# Machine-learning estimates for materials that may not exist (not simulated directly)

CdSTe (Te fraction 0.4375)/CdS0.6875Se0.125Te0.1875 heterostructure, coherently strained to (001)-oriented GaSb | ML-HSE06 + SOC (remark: this method failed a lab check) | valence-band edge of CdS0.5625Te0.4375 above that of CdS0.6875Se0.125Te0.1875 0.3 eV
TeP2Se2S3 [P212121] | ML-r²SCAN+rVV10 | isotopically pure average lattice thermal conductivity at room temperature (r2SCAN, BTE) 0.9 W/mK
thulium gallium sulfide TmGaS3 [Ama2], neutral sulfur vacancy, S-rich | ML-HSE06+D3 | ΔEf 3.0 eV
yttrium scandium antimonide YScSb2 [P4/nmm], neutral scandium vacancy, Sc-rich | ML-DFT-r2SCAN | ΔEf 3.6 eV
calcium actinium oxide CaAc2O4 [Pnma] | ML-DFT-HSE06 | shear modulus μ 36 GPa
GaAsSb (Sb fraction 0.625)/In0.1875Al0.8125As0.875Sb0.125 heterostructure, coherently strained to (110)-oriented GaAs0.4375Sb0.5625 | ML-HSE06 + SOC (remark: this method failed a lab check) | conduction-band edge of In0.1875Al0.8125As0.875Sb0.125 above that of GaAs0.375Sb0.625 0.3 eV
gallium zirconium sulfide GaZr4S8 [P312] | ML-DFT-r2SCAN | electron-phonon resistivity at 300 K 108 micro-ohm cm
Be19N12S [P63/mmc], Be vacancy | ML-r²SCAN with HSE06 band edges (remark: further charges may be stable) | acceptor level (0/-) above Ev 0.6 eV